Estimates for ideal, clean interfaces

Crystal & Method & Work of separation [J/m²] \\
\hline
cubic ZnS (110) deposited on Nowotny–Juza LiZnN (110) & ML-estimated r2SCAN+rVV10 & 0.84 \\
R3m NiS(02-21) on Cmce Ga(100) & ML-estimated r2SCAN+rVV10 & 1.33 \\